| Formula | Symmetry | Case | Functional | Result |
|---|---|---|---|---|
| Mn1 Pd1 Sb1 | #62 | - | ML-r2SCAN | spin polarisation at Fermi level 9 % |
| Cu2 Ga2 S1 Se3 | #5 | (20-1) surface plane, from the bulk band edges | ML-HSE06 | electron affinity 4.17 eV |
| Ag7 Ge14 La9 Mg1 Ni9 | #149 | - | ML-r2SCAN | Poisson ratio 0.313 |
| CaPt2ZrSn | P4/nmm | - | ML-r2SCAN | resistivity times mean free path along worst axis 36.0 ×10⁻¹⁶ Ω m² |
| cubic ThN (100)/antiperovskite Ti<sub>3</sub>AlC (100) interface | - | - | ML-r2SCAN+rVV10 | shortest distance across 2.11 Å |
| stannite-type Cu<sub>2</sub>MgSnSe<sub>4</sub> | - | - | ML-r2SCANh | estimated band gap with spin-orbit coupling 0.79 eV |
| Ni8 S1 Si2 | #12 | - | ML-r2SCAN | reflectance (450 nm) 48.9 % |
| Gd2 Ge5 Nb1 Ru6 Zn4 | #65 | - | ML-r2SCAN | interband ε2 (0.5 eV) 33.4 |
| Al4 Au2 B6 C3 Tb2 Y1 | #139 | - | ML-r2SCAN | widest phonon gap 265 cm-1 |
| As12 La2 Ti7 V3 Zn1 | #164 | - | ML-r2SCAN | least unscreened plasma energy over polarisations 1.34 eV |
| As1 Rh2 Si1 | #11 | - | ML-r2SCAN | hydrostatic bulk modulus 188 GPa |
| Cu1 Ni2 Sc1 | #123 | - | ML-r2SCAN | Poisson ratio 0.311 |